cubic YPt3 (110)/L12 ThRh3 (110) interface, lattice match 3 | ML-r²SCAN+rVV10 (remark: this method failed a lab check) | W_sep 4.98 J m⁻²